ML estimates for real and hypothetical materials (not calculations).

ML-r²SCAN run on Zr3WN6 (Cm, no. 8) finished: cohesion energy = 6.75 eV/atom
ML-r2SCAN+rVV10 run on CuTi2RuTe5 (P1, no. 1) finished: cohesion energy = 4.24 eV/atom
ML-r²SCAN run on Y3PdAl3 (Fddd, no. 70) finished: cohesion energy = 4.49 eV/atom
ML-r²SCAN run on Hf3ZnRh (Pm-3m, no. 221) finished: cohesion energy = 5.57 eV/atom
ML-r²SCAN run on Ti4Nb5Ir (P4/mmm, no. 123) finished: cohesion energy = 5.93 eV/atom
ML-r²SCAN run on Zr2Ag2Al (P4mm, no. 99) finished: cohesion energy = 4.33 eV/atom
ML-r2SCAN+rVV10 run on SnBi3 (R-3m, no. 166) finished: cohesion energy = 2.71 eV/atom
ML-r²SCAN run on Hf3Mo2Ag (P4/mmm) finished: cohesion energy = 5.64 eV/atom